{"compound": "monolayer ZrSe2 on W(110)", "method": "ML-r²SCAN+rVV10 with HSE06 band edges", "remark": "this method failed a lab check", "electron barrier [eV]": 0.37}
{"compound": "HgZn2NpO6", "space_group": "P-1", "method": "ML-hybrid DFT (HSE06)", "estimated band gap [eV]": 3.16}
{"compound": "ordered Cs1.5Li1.5Sc3Be2Br11", "space_group": "Pm, No. 6", "method": "ML-r²SCAN+rVV10", "mean electron mass [electron masses]": 7.3}
{"compound": "Cd(0001)/ML PtTe2", "method": "ML-r²SCAN+rVV10", "unrelaxed work of separation [J/m²]": 0.57}